Machine-learning estimates, not calculations

crystal & space group & case & theory & result \\
\hline
2H-molybdenum disulfide & - & O–Na defect pair (O_S–Naᵢ) & estimated HSE & pairing energy (positive if bound) for E_F at the VBM 0.1 eV \\
alpha-germanium & - & Mn–Ni defect pair (Mnᵢ–Niᵢ) & ML-estimated HSE & pairing energy (positive if bound) for E_F at the VBM 0.21 eV \\
InGaZnO4 & P2/m & Al on Zn's site next to Sn on Zn's site, an ordered alloy & surrogate HSE & pairing energy (positive if bound) for E_F at the CBM -0.17 eV \\
C & Fd-3m & interstitial C next to interstitial Co & ML-predicted HSE & pairing energy (positive if bound) for Cᵢ¹⁻ + Coᵢ⁰ ⇌ (Cᵢ–Coᵢ)¹⁻ 4.51 eV \\
wurtzite aluminum nitride & - & Ca–Mo defect pair (Ca_Al–Mo_Al) & surrogate HSE & pairing energy (positive if bound) for E_F at the VBM 0.16 eV \\
wurtzite zinc oxide & P6₃mc & Zr–Be defect pair (Zr_Zn–Beᵢ) & surrogate HSE & pairing energy (positive if bound) for E_F at the VBM -1.77 eV \\
4H-silicon carbide & - & Sb–Sn defect pair (Sb_Si–Sn_C) & estimated HSE & pairing energy (positive if bound) for neutral pair from neutral constituents -0.32 eV \\
wurtzite GaN & P63mc & Sn on Ga's site next to Y on Ga's site & ML-predicted HSE & pairing energy (positive if bound) for neutral pair from neutral constituents -0.03 eV \\
zinc blende indium phosphide & - & vacancy–Li defect pair (Va_P–Liᵢ) & ML-HSE & pairing energy (positive if bound) for Va_P¹⁺ + Liᵢ¹⁺ ⇌ (Va_P–Liᵢ)²⁺ 0.06 eV \\
α-quartz silica & - & Ge–O defect pair (Ge_Si–O_Si) & estimated HSE & pairing energy (positive if bound) for E_F at the CBM 0.06 eV \\
α-tin monoxide & P4/nmm & C–H defect pair (Cᵢ–Hᵢ) & surrogate HSE & pairing energy (positive if bound) for neutral pair from neutral constituents 1 eV \\
zinc blende ZnS & - & Fe–Li defect pair (Feᵢ–Liᵢ) & ML-estimated HSE & pairing energy (positive if bound) for E_F at midgap -0.26 eV \\